1. Ti(0001) deposited on Nb₂O₅(111): ML-r2SCAN+rVV10 with HSE06 band edges electron barrier 0.33 eV
2. Pb(001) on BaO(110) (rock salt structure): ML-r2SCAN+rVV10 with HSE06 band edges electron barrier 0.59 eV
3. Sb(0001) deposited on PbF₂(111): ML-r2SCAN+rVV10 with HSE06 band edges electron barrier 2.49 eV
4. Sn(100) on MgTiO3(10−14) (ilmenite structure): ML-r2SCAN+rVV10 with HSE06 band edges electron barrier 1.03 eV
5. Ni(001) deposited on corundum-structured Ga₂O₃(112̄0): ML-r2SCAN+rVV10 with HSE06 band edges electron barrier 0.88 eV
6. Ti(0001) deposited on LiAlO₂(100): ML-r2SCAN+rVV10 with HSE06 band edges electron barrier 1.74 eV
7. Fe(110) deposited on LiF(001): ML-r2SCAN+rVV10 with HSE06 band edges electron barrier 5.75 eV
8. In(101) on Ga2O3(01−12) (corundum structure): ML-r2SCAN+rVV10 with HSE06 band edges electron barrier 0.91 eV
9. Ru(0001) on BaSO4(001) (baryte structure): ML-r2SCAN+rVV10 with HSE06 band edges electron barrier 3.98 eV
10. CuAu(101) deposited on β-silicon nitride-structured Si₃N₄(101̄0): ML-r2SCAN+rVV10 with HSE06 band edges electron barrier 3.92 eV
11. Rh(111) deposited on NaTaO₃(120): ML-r2SCAN+rVV10 with HSE06 band edges electron barrier 0.72 eV
12. Ga(010) deposited on LiF(110): ML-r2SCAN+rVV10 with HSE06 band edges electron barrier 5.98 eV
13. Tl(0001) deposited on Y₂O₃(110): ML-r2SCAN+rVV10 with HSE06 band edges electron barrier 2.30 eV
14. Co(0001) deposited on MgCO₃(101̄4): ML-r2SCAN+rVV10 with HSE06 band edges electron barrier 2.74 eV
15. Al₃Sc(111) deposited on CaTiO₃(001): ML-r2SCAN+rVV10 with HSE06 band edges electron barrier 0.01 eV
16. Cu(111) deposited on β-silicon nitride-structured Si₃N₄(0001): ML-r2SCAN+rVV10 with HSE06 band edges electron barrier 3.81 eV
17. Cu(001) deposited on polar orthorhombic hafnia-structured ZrO₂(210): ML-r2SCAN+rVV10 with HSE06 band edges electron barrier 1.95 eV
18. Ir(111) deposited on Li₃PO₄(010): ML-r2SCAN+rVV10 with HSE06 band edges electron barrier 4.75 eV
19. Zr(0001) deposited on corundum-structured Al₂O₃(011̄2): ML-r2SCAN+rVV10 with HSE06 band edges electron barrier 3.32 eV
20. Rh(001) on LaAlO3(10−14) (rhombohedral perovskite structure): ML-r2SCAN+rVV10 with HSE06 band edges electron barrier 2.05 eV
21. Al(111) deposited on Hf-terminated SrHfO₃(010): ML-r2SCAN+rVV10 with HSE06 band edges electron barrier 1.73 eV
22. Ir(001) deposited on BaO(001): ML-r2SCAN+rVV10 with HSE06 band edges electron barrier 1.61 eV
23. Tl(0001) deposited on NaTaO₃(001): ML-r2SCAN+rVV10 with HSE06 band edges electron barrier 0.10 eV
24. Re(0001) on BN(110) (zinc blende structure): ML-r2SCAN+rVV10 with HSE06 band edges electron barrier 3.21 eV
25. In(101) deposited on MgSiN₂(100): ML-r2SCAN+rVV10 with HSE06 band edges electron barrier 3.08 eV
26. Pd(001) deposited on CaSnO₃(001): ML-r2SCAN+rVV10 with HSE06 band edges electron barrier 1.25 eV
27. V(110) on SiO2(001) (α-cristobalite structure): ML-r2SCAN+rVV10 with HSE06 band edges electron barrier 2.88 eV
28. Ag(001) on SiO2(111) (α-cristobalite structure): ML-r2SCAN+rVV10 with HSE06 band edges electron barrier 4.58 eV
29. Pt(001) deposited on Al-terminated LiAlO₂(101): ML-r2SCAN+rVV10 with HSE06 band edges electron barrier 3.82 eV
30. Cu(001) deposited on CaF₂(110): ML-r2SCAN+rVV10 with HSE06 band edges electron barrier 4.24 eV
31. Cu(111) deposited on NaTaO₃(001): ML-r2SCAN+rVV10 with HSE06 band edges electron barrier 0.22 eV
32. Ag(111) deposited on rutile-structured GeO₂(100): ML-r2SCAN+rVV10 with HSE06 band edges electron barrier -0.31 eV